Tb3Y10Mn3Co12C2 (No. 51) / ML-r²SCAN / spectral width of the hyperbolic regime 0.00 eV
Ba2RhPt3As4 (No. 115) / ML-r²SCAN / spectral width of the hyperbolic regime 0.00 eV
Hf14Ga8Si5Bi7 (No. 11) / ML-r²SCAN / spectral width of the hyperbolic regime 0.00 eV
Ta2WAl (No. 123) / ML-r²SCAN / spectral width of the hyperbolic regime 0.00 eV
Mg2CeTiRh4 (No. 123) / ML-r²SCAN / spectral width of the hyperbolic regime 0.00 eV
Tm3Pt8In (No. 160) / ML-r²SCAN / spectral width of the hyperbolic regime 0.00 eV
HoNbZr (No. 189) / ML-r²SCAN / spectral width of the hyperbolic regime 0.00 eV
NbZnGaAl (No. 119) / ML-r²SCAN / spectral width of the hyperbolic regime 0.00 eV
AuSn4SeP2 (P2/m) / ML-r²SCAN / spectral width of the hyperbolic regime 0.00 eV
In2AsTe (Cm) / ML-r²SCAN+rVV10 / spectral width of the hyperbolic regime 0.33 eV
Ag2Au2Zn (No. 12) / ML-r²SCAN / spectral width of the hyperbolic regime 0.00 eV
Hf2FeSi3 (No. 166) / ML-r²SCAN / spectral width of the hyperbolic regime 0.00 eV
Co13Cu2 (P-1) / ML-r²SCAN / spectral width of the hyperbolic regime 0.00 eV
Sc2PdAu (No. 12) / ML-r²SCAN / spectral width of the hyperbolic regime 0.00 eV
CaY2Zn5Ni2Ag7 (Amm2) / ML-r²SCAN / spectral width of the hyperbolic regime 0.00 eV
Ba16Sr8Ga6Rh3 (I4/m) / ML-r²SCAN / spectral width of the hyperbolic regime 0.00 eV